{"compound": "Ca₂FeSeO₆", "space_group": "P-1", "method": "ML-r²SCAN+U and HSE06", "static dielectric constant": 16}
{"compound": "betaII-Li₂FeSiO₄", "method": "ML-r²SCAN+U, with HSE06's ε∞", "static dielectric constant": 7}
{"compound": "MoAs₄O₁₂", "space_group": "P-3", "method": "ML-r²SCAN+U and HSE06", "static dielectric constant": 13}
{"compound": "SrCaCuO₃", "space_group": "C2/m", "method": "ML-r²SCAN and HSE06", "static dielectric constant": 12}
{"compound": "Hg₁₅Po₅Br₂₁Cl₁₄", "space_group": "P-1", "method": "ML-r²SCAN and r²SCAN+rVV10", "static dielectric constant": 13}
{"compound": "La₄Ti₃O₁₂", "space_group": "P31c", "method": "ML-r²SCANh", "static dielectric constant": 54}
{"compound": "Li3Mn3CoF11", "space_group": "Pc", "method": "ML-r²SCAN+U and HSE06", "static dielectric constant": 8}
{"compound": "Li3VS4", "space_group": "I-42m", "method": "ML-r2SCAN meta-GGA", "static dielectric constant": 7}
{"compound": "TbTiO₃F", "space_group": "P2₁/c", "method": "ML-r²SCAN+U, with HSE06's ε∞", "static dielectric constant": 20}
{"compound": "NiSnOS", "space_group": "P-1", "method": "ML-PBEsol+U", "static dielectric constant": 30}
{"compound": "Zr₃Cr₃SbAs₂O₁₈", "space_group": "R32", "method": "ML-r²SCAN+U, with HSE06's ε∞", "static dielectric constant": 16}
{"compound": "MgZnBe₂O₄", "space_group": "Pc", "method": "ML-r2SCAN meta-GGA", "static dielectric constant": 7}
{"compound": "NH4MnAs3O6", "space_group": "R3", "method": "ML-r²SCAN and PBEsol+U", "static dielectric constant": 7}
{"compound": "Ba₂La₂NiSe₂O₁₂", "space_group": "R-3", "method": "ML-r²SCAN+U and HSE06", "static dielectric constant": 17}
{"compound": "CdBeO₂", "space_group": "I-42d", "method": "ML-r2SCAN meta-GGA", "static dielectric constant": 11}
{"compound": "Pa₄Tl₂V₂Mo₄O₁₉", "space_group": "P-3m1", "method": "ML-r²SCAN+U, with HSE06's ε∞", "static dielectric constant": 28}
{"compound": "Ca4SiTe2", "space_group": "Cc", "method": "ML-r²SCANh", "static dielectric constant": 18}
{"compound": "Li2CuP", "space_group": "Cmcm", "method": "ML-r2SCAN meta-GGA", "static dielectric constant": 17}
{"compound": "Bi₆WO₁₂", "space_group": "R-3", "method": "ML-r²SCANh", "static dielectric constant": 51}
{"compound": "MgZnTe2", "space_group": "P4/mbm", "method": "ML-r²SCAN and r²SCAN+rVV10", "static dielectric constant": 9}
{"compound": "Mn₂HF₃", "space_group": "C2/m", "method": "ML-r²SCAN+U and HSE06", "static dielectric constant": 8}
{"compound": "MgMnV5O12", "space_group": "P1", "method": "ML-r²SCAN+U and HSE06", "static dielectric constant": 13}
{"compound": "CdTiO3", "space_group": "R-3", "method": "ML-r²SCAN+U and HSE06", "static dielectric constant": 20}
{"compound": "YLu(AsO4)2", "space_group": "I-4m2", "method": "ML-r2SCAN meta-GGA", "static dielectric constant": 10}
{"compound": "Lu₂OCl₄", "space_group": "Pnna", "method": "ML-r2SCAN meta-GGA", "static dielectric constant": 8}
{"compound": "LiNi₂F₅", "space_group": "Cmcm", "method": "ML-r2SCAN meta-GGA", "static dielectric constant": 5.5}
{"compound": "NiW₃(PO₄)₆", "space_group": "P1", "method": "ML-r²SCAN+U and HSE06", "static dielectric constant": 10}
{"compound": "AgAlGeO₄", "space_group": "I4₁cd", "method": "ML-r2SCAN meta-GGA", "static dielectric constant": 7}
{"compound": "HgAl4As4S", "space_group": "Cm", "method": "ML-r2SCAN meta-GGA", "static dielectric constant": 12}
{"compound": "BaGa₄O₇", "space_group": "Pc", "method": "ML-r²SCAN and r²SCAN+rVV10", "static dielectric constant": 12}
{"compound": "Ba3Th2Ti10Ge3O33", "space_group": "Cmmm", "method": "ML-r2SCAN meta-GGA", "static dielectric constant": 61}
{"compound": "Y₂GeTeO₈", "space_group": "I-4", "method": "ML-r2SCAN meta-GGA", "static dielectric constant": 14}